The following values are all machine-learning estimates of the named functional's results, rather than calculations or measurements. Some random noise has been added.

In this work, the work of separation (relaxed, with the impurity staying on whichever surface gives the lower energy) for the TiAl(101)-on-Ta2C(01-12) (anti-CdI2 structure) interface carrying 5.3e14 atoms/cm² of F (remark: this method has passed no lab check, and failed one on pairs that react) at the ML-r2SCAN+rVV10 level is 1.81 J/m².
Method: ML-r2SCAN+rVV10; property: relaxed adhesion energy (work per area to split the interface, minimized over which surface keeps the impurity); structure: Fe2P-type Pd2Si(11-21) covered first with 6.6e14 atoms/cm² of N and then with Ag(001) (remark: this method has passed no lab check, and failed one on pairs that react); value: about 1.4 J/m².
For Au(111)/BaO(001) (rock salt structure) with 4.7 atoms/nm² of O between film and substrate (remark: not checked against measurements), the work of separation after relaxation expected from ML-r2SCAN is 0.2 J/m².
The value we adopt for the ML-r2SCAN relaxed work of separation of the Au(111)/rhenium trioxide-type ReO3(110) junction incorporating 12.6 H atoms per square nanometre (remark: not checked against measurements) is 0.1 J/m2.
What does ML-r2SCAN give for the work of separation (relaxed, with the impurity staying on whichever surface gives the lower energy) of the Cu(001)/B-ended aluminium diboride-type TaB2(0001) boundary decorated with a sheet density of 1.1e15 Ti atoms per cm² (remark: not checked against measurements)? 4.08 J/m2.
Turning to the Nb(110)-on-rutile-type SnO2(100) interface carrying 8.8 atoms/nm² of B (remark: not checked against measurements), the ML-r2SCAN interfacial work of separation (both surfaces relaxed, impurity retained by the one that binds it more strongly) amounts to 2.6 J/m2.
Turning to rock salt-type TaN(001) coated with Ni(111), with 4.2 H atoms per square nanometre at the boundary (remark: not checked against measurements), the ML-r2SCAN impurity-modified work of separation amounts to about 3.0 J/m².
We report the ML-r2SCAN+rVV10 relaxed work of separation for the Cu(111)/B-ended aluminium diboride-type ZrB2(0001) stack with Cr at an areal density of 11.5 nm^-2 between the layers (remark: this method has passed no lab check, and failed one on pairs that react) as 4.3 J/m².
Checked the ML-r2SCAN work of separation for the Be(0001)-on-B-ended aluminium diboride-type NbB2(0001) interface carrying Al at 1/2 monolayer coverage (remark: not checked against measurements) and got about 2.6 J/m².
